This document contains no calculations or measurements, only machine-learned estimates of what each named method would give. Some random noise has been added.

Turning to the Na_i defect at the Si(111) face beneath a layer of Sc5Si3 (Mn5Si3 type) (remark: an idealized interface), the ML-r2SCAN dopant segregation energy amounts to -0.90 eV.
For the 1NN complex of one vanadium atom in an interstitial position with Ru on the Si sublattice in ZrSiO4, ML-HSE06 gives the association energy (energy released on pairing, with all species neutral) as about 5.89 eV.
The table lists the ML-HSE06 binding energy (neutral pair relative to its separate neutral parts, positive if bound) for a pair of adjacent defects in Si comprising vanadium on a host lattice site and the W-on-Si substitution as 2.0 eV.
Here the pair stabilization energy (energy saved by combining two neutral defects into a neutral complex) for Se at a site normally held by Ge paired with Cd substituting for Ge at nearest-neighbour distance in Ge is given by ML-HSE06 as 2.0 eV.
Applied to the Au(001)/HfO2(-111) (baddeleyite structure) boundary decorated with Cr at 6.9 atoms per nm² (remark: this method failed a lab check: a work of adhesion's change between two substrates), ML-r2SCAN+rVV10 gives the relaxed interfacial work of separation as about 1.52 J/m2.
For the defect binding energy (pair and separate parts all uncharged, positive means bound) of the defect formed when the C monovacancy captures the Pd interstitial in 4H-SiC, ML-HSE06 yields 6.5 eV.
